Estimated by a model fitted to DFT

ML-estimated r2SCAN+rVV10 predicts that tetragonal Nb5Se4 (100) deposited on 1T-PtTe2 (0001) has a separation work of 0.29 J m-2. ML-estimated r2SCAN+rVV10 predicts that Cu(001) on Sc-ended ScB2(11−21) (aluminium diboride structure) (remark: this method has passed no lab check, and failed one on pairs that react) has an ideal work of separation (W_sep) of 2.98 J m-2. ML-estimated r2SCAN+rVV10 gives cubic Ag2O (110) deposited on rutile CoF2 (110) a separation work of 0.96 J m-2. ML-estimated r2SCAN+rVV10 predicts that P63/mmc InSe(0001) on Fm-3m Cs2GeF6(111) has a separation work of 0.15 J m-2. ML-estimated r2SCAN+rVV10 predicts that M'-GdTaO4 (11-1) deposited on cubic KCl (110) has a separation work of 0.52 J m-2. ML-estimated r2SCAN+rVV10 predicts that the Au (111)/corundum-type Ga2O3 (0001) interface (remark: this method failed a lab check: a work of adhesion's change between two substrates) has an ideal work of separation (W_sep) of 0.84 J m-2. ML-estimated r2SCAN+rVV10 gives trigonal IrGe4 (10-10) deposited on hexagonal Mg (10-10) a separation work of 1.72 J m-2. ML-estimated r2SCAN+rVV10 gives oP10-CrB4 (100) deposited on D03 Fe3Si (110) a separation work of 4.63 J m-2. ML-estimated r2SCAN+rVV10 gives orthorhombic W2C (010) deposited on columbite MgNb2O6 (010) (remark: this method failed a lab check: work of separation) a separation work of 3.01 J m-2. ML-estimated r2SCAN+rVV10 predicts that cubic DyH2 (111) deposited on B2 TbMg (100) has a separation work of 1.54 J m-2. ML-estimated r2SCAN+rVV10 gives I4/mcm Ta2Si(101) on P63/mmc Ti2AlC(0001) a separation work of 4.12 J m-2. ML-estimated r2SCAN+rVV10 gives cubic SrPd2 (100) deposited on orthorhombic VB (010) a separation work of 3.13 J m-2. ML-estimated r2SCAN+rVV10 gives tetragonal TaAs (001) deposited on rhombohedral BaSiF6 (10-10) (remark: this method failed a lab check: work of separation) a separation work of 0.03 J m-2. ML-estimated r2SCAN+rVV10 gives tetragonal MgSiAs2 (101) deposited on rock-salt LiI (100) a separation work of 0.26 J m-2. ML-estimated r2SCAN+rVV10 predicts that trigonal Ti2O (0001) deposited on corundum-type Mg4Nb2O9 (0001) (remark: this method failed a lab check: work of separation) has a separation work of 3.08 J m-2. ML-estimated r2SCAN+rVV10 predicts that cubic Rb2PbCl6 (110) deposited on cubic RbBr (100) has a separation work of 0.15 J m-2.